Neural-network predictions for materials that may not exist (not calculations)

Calculations on amorphous Ge22Sb7Te71 (at.%) with ML-HSE06 (remark: a learned potential made the glass) yield an estimated gap without tail states of 1.21 eV. With ML-HSE06, we obtain for amorphous Si47Ta36Y17 oxide (remark: a learned potential made the glass) an estimated gap with tail states of 5.10 eV. With ML-HSE06, we obtain for amorphous Mg69Y28Sc3 oxide (remark: a learned potential made the glass) an estimated gap with tail states of 4.55 eV. With ML-r2SCAN, we obtain for amorphous Si75Sc20Ti5 oxynitride with 6% N (remark: a learned potential made the glass) an estimated gap with tail states of 3.21 eV. With ML-HSE06, we obtain for amorphous As25S75 (remark: a learned potential made the glass) an estimated gap without tail states of 2.85 eV. With ML-r2SCAN, we obtain for amorphous Al64Ge19Y13Pt4 oxide (remark: a learned potential made the glass) an estimated gap with tail states of 3.84 eV. With ML-HSE06, we obtain for amorphous Ga18Ge43Sb8S31 (at.%) (remark: a learned potential made the glass) an estimated gap without tail states of 1.73 eV. Calculations on amorphous Sb26Se74 (at.%) with ML-r²SCAN+D3 (remark: a learned potential made the glass) yield an estimated gap without tail states of 0.97 eV. With ML-r²SCAN+D3, we obtain for amorphous Si15Sb7Se48S30 (at.%) (remark: a learned potential made the glass) an estimated gap without tail states of 1.84 eV. With ML-HSE06, we obtain for amorphous (MgO)0.706(SiO2)0.225(Ta2O5)0.07 (remark: a learned potential made the glass) an estimated gap with tail states of 5.16 eV. With ML-r²SCAN+D3, we obtain for amorphous Ge41Si9S50 (at.%) (remark: a learned potential made the glass) an estimated gap without tail states of 1.74 eV. Calculations on amorphous (SiO2)0.883(Al2O3)0.043(MgO)0.053(Y2O3)0.021 with ML-r2SCAN (remark: a learned potential made the glass) yield an estimated gap with tail states of 4.86 eV. With ML-HSE06, we obtain for amorphous Ta0.6Si0.4O1.453N0.565 (remark: a learned potential made the glass) an estimated gap with tail states of 3.33 eV. Calculations on amorphous (SiO2)0.842(Al2O3)0.093(TiO2)0.066 with ML-HSE06 (remark: a learned potential made the glass) yield an estimated gap with tail states of 4.85 eV. With ML-r2SCAN, we obtain for amorphous Si0.63Ta0.37O1.963N0.148 (remark: a learned potential made the glass) an estimated gap with tail states of 3.22 eV. With ML-r²SCAN+D3, we obtain for amorphous Si28Sb21Se8S43 (at.%) (remark: a learned potential made the glass) an estimated gap without tail states of 1.90 eV. With ML-r²SCAN+D3, we obtain for amorphous Ga7Ge42Si11Te40 (at.%) (remark: a learned potential made the glass) an estimated gap without tail states of 1.11 eV. With ML-r²SCAN+D3, we obtain for amorphous Ge17Sb9S74 (at.%) (remark: a learned potential made the glass) an estimated gap without tail states of 2.18 eV. Calculations on amorphous Ga6As24Te22S48 (at.%) with ML-HSE06 (remark: a learned potential made the glass) yield an estimated gap without tail states of 1.82 eV. Calculations on amorphous Si0.81Al0.19O1.409N0.331 with ML-HSE06 (remark: a learned potential made the glass) yield an estimated gap with tail states of 5.06 eV. Calculations on amorphous Al0.72Si0.28O1.074N0.377 with ML-HSE06 (remark: a learned potential made the glass) yield an estimated gap with tail states of 4.30 eV. With ML-HSE06, we obtain for amorphous Sb19Te25Se56 (at.%) (remark: a learned potential made the glass) an estimated gap without tail states of 1.32 eV. With ML-r2SCAN, we obtain for amorphous Si65Ti23Ta12 oxynitride with 34% N (remark: a learned potential made the glass) an estimated gap with tail states of 2.04 eV. Calculations on amorphous Ta0.58Si0.38Ti0.04O1.781N0.339 with ML-HSE06 (remark: a learned potential made the glass) yield an estimated gap with tail states of 3.67 eV. Calculations on amorphous Ge8Te25Se67 (at.%) with ML-HSE06 (remark: a learned potential made the glass) yield an estimated gap without tail states of 1.77 eV. Calculations on amorphous La50Si26Y16Ta8 oxide with ML-r2SCAN (remark: a learned potential made the glass) yield an estimated gap with tail states of 4.29 eV. Calculations on amorphous Ga13Ge13Se36S38 (at.%) with ML-HSE06 (remark: a learned potential made the glass) yield an estimated gap without tail states of 2.28 eV. With ML-HSE06, we obtain for amorphous Ga18S82 (at.%) (remark: a learned potential made the glass) an estimated gap without tail states of 2.36 eV. Calculations on amorphous (Al2O3)0.258(SrO)0.465(GeO2)0.277 with ML-HSE06 (remark: a learned potential made the glass) yield an estimated gap with tail states of 4.83 eV. With ML-HSE06, we obtain for amorphous Ga28Se51S21 (remark: a learned potential made the glass) an estimated gap without tail states of 2.02 eV. Calculations on amorphous (Al2O3)0.348(MgO)0.468(Ta2O5)0.071(SiO2)0.113 with ML-HSE06 (remark: a learned potential made the glass) yield an estimated gap with tail states of 5.18 eV. Calculations on amorphous Y54Mg33Si13 oxide with ML-HSE06 (remark: a learned potential made the glass) yield an estimated gap with tail states of 4.98 eV.